| crystal | space group | case | functional | remark | result |
|---|---|---|---|---|---|
| CaBiCuSe3 | P42/mcm | (113) surface, from the bulk band edges | ML-HSE | - | ionization potential 4.98 eV |
| amorphous Se-Ge-Si (31 at.% Ge and 5 at.% Si, balance Se) | - | - | ML-r²SCAN+D3 | a learned potential made the glass | estimated gap without tail states 1.65 eV |
| In2Se2S | I41md | F on Se's site, in the growth that favours it most | ML-r²SCAN+rVV10 with HSE06 band edges | further charges may be stable | formation energy with Fermi level in mid gap 0.96 eV |
| amorphous Al20.2Hf17.2O58.9N3.8 | - | - | ML-r²SCAN+rVV10 | a learned potential made the glass | Young's modulus 158 GPa |
| Eu2Zn2Ga2Sn3Ir | P4/mmm | - | ML-r²SCAN+rVV10 | without LO-TO splitting | top optical phonon 222 cm⁻¹ |
| gallium orthoniobate (GaNbO4) | C2/m | Cl_O defect, in the growth regime where the defect forms most readily | ML-r²SCAN with HSE06 band edges | further charges may be stable | formation energy with Fermi level in mid gap 0.62 eV |
| Ga3Ni2Ru2 | C2 | (100) surface | ML-r²SCAN+rVV10 | - | work function 4.70 eV |
| calcium hafnium oxide (CaHfO3) | R3c | vacancy-mediated calcium self-diffusion, ion charge: 2, path: the easiest | ML-HSE06 on a learned potential's paths | - | migration barrier 2.70 eV |
| amorphous Te-Ge-Si (18 at.% Ge and 5 at.% Si, balance Te) | - | - | ML-r²SCAN | a learned potential made the glass | static dielectric constant 25.0 |
| amorphous Mo-Al-P (5 at.% Al and 3 at.% P, balance Mo, mass density 3.424 g cm⁻³) | - | - | ML-r²SCAN+rVV10 | a learned potential made the glass | Young's modulus 363 GPa |
| interface between La(111) and AlPO4(10−12) (berlinite type) | - | - | ML-r²SCAN+rVV10 | this method failed a lab check | work of separation 1.37 J/m² |
| InTiTaO6 | P31m | (0001) surface, from the bulk band edges | ML-HSE | - | ionization potential 8.35 eV |
| ZnxCd1−xSe (x = 0.0625)–CdxMg1−xSe (x = 0.6875) heterointerface, (110) orientation, at the in-plane lattice constant of InP | - | - | ML-HSE06+SOC | this method failed a lab check | electron barrier from the first layer into the second 0.33 eV |
| BaAcNb2O3N3 | R3 | (0001) surface | ML-r²SCAN | - | surface energy 1.18 J/m² |
| Zr4Pt2C | Fd-3m | Pt and Zr on each other's sites, charge: 0 | ML-r²SCAN | - | energy to exchange two nearby atoms 2.45 eV |
| As(01-12)/Bi2Se3 monolayer junction | - | - | ML-r²SCAN+rVV10 with HSE06 band edges | this method failed a lab check | electron barrier -0.67 eV |
| monolayer α-In2Se3 (tetrahedral In down) on Cu(111) | - | - | ML-r²SCAN+rVV10 | - | unrelaxed work of separation 0.70 J/m² |
| amorphous Ge22In67Te11 | - | - | ML-r²SCAN+rVV10 | a learned potential made the glass | density 6.35 g/cm³ |
| LiGe2Br5 | Cm | v_Br[0] defect, Br-rich chemical potentials | ML-r²SCAN+rVV10 | - | defect formation energy 2.31 eV |
| amorphous Si19.9Ta12Al2.4O50.6N15.1 | - | - | an ML model of a learned potential | - | density 4.35 g/cm³ |
| BaTi3(BO3)4 | C2 | - | ML-r²SCAN+U | - | estimated band gap 0.95 eV |
| Hf5CuGe5 | P2_13 | - | ML-r²SCAN | - | energy of formation -0.59 eV per atom |
| OsRu7O16 | P-3m1 | vacancy-mediated oxygen self-diffusion, ion charge: -2, path: the easiest | ML-HSE06 on a learned potential's paths | - | migration barrier 1.82 eV |
| NbOP | P2_1/c | - | ML-DD-r²SCANH with spin-orbit coupling | - | estimated band gap 0.79 eV |
| RhAsSb | Pbca | (001) surface | an ML model of the study of adsorption in HSE06 (starting from r²SCAN's structures) | - | adsorption energy of F by HSE06 -0.01 eV |
| amorphous aluminum magnesium zirconium silicon oxide (Al0.42Mg0.22Zr0.21Si0.15O1.57) | - | - | ML-r²SCAN with HSE06's shift | a learned potential made the glass; this method failed a lab check | estimated Tauc gap 5.64 eV |
| Ba2UBr10 | P4/n | - | ML-r²SCAN+rVV10 | - | hole mass 5.1 m_e |
| HfSn/diamond(001) interface | - | - | ML-r²SCAN | - | interface energy 3.18 J/m² |
| IrNb5Rh2 | P-4m2 | - | ML-r²SCAN | - | bulk modulus 236 GPa |
| Y2HgS4 | Pbam | - | ML-r²SCAN+rVV10, quasi-harmonic to first order | - | mean linear thermal expansion at 300 K by r2SCAN 11.6 10⁻⁶/K |
| amorphous Ge0.9Hf0.1O2 on Ge | - | - | ML-r²SCAN with hybrid band edges | a learned potential made the glass; this method failed a lab check | electron barrier 1.55 eV |
| MnFe5O3F10 | C2/m | - | ML-r²SCAN+U | - | mean electron mass 13.3 electron masses |